Surrogate-model predictions for real and hypothetical materials (not simulated directly):

We ran ML-HSE06 hybrid DFT on tetragonal Al1 Ga4 N5 (P-4m2) and found that its estimated band-gap energy is 3.4 eV.

When rhombohedral Br6 Cd1 K2 Sn1 (R3) is calculated with ML-HSE06 hybrid DFT, the estimated band-gap energy is 2.6 eV.

We ran ML-GW (G0W0 from r2SCAN) on monoclinic O9 Rb6 Te2 (Cm) and found that its estimated band-gap energy is 4.7 eV.

When monoclinic Ru1 Sb1 Si1 (P21/c) is calculated with ML-HSE06 hybrid DFT, the estimated band-gap energy is 0.6 eV.

We ran ML-HSE06 hybrid DFT on trigonal K1 Na3 O6 Se2 (P-3) and found that its estimated band-gap energy is 5.7 eV.

We ran ML-HSE06 hybrid DFT on triclinic As1 S5 Y1 Zr1 (P-1) and found that its estimated band-gap energy is 2.0 eV.

We ran ML-HSE06 hybrid DFT on Zn3Zr2O7 (Fmm2) and found that its estimated band-gap energy is 4.4 eV.

When monoclinic C7H6FN5Zn (P21/c) is calculated with ML-HSE06 hybrid DFT, the estimated band-gap energy is 5.3 eV.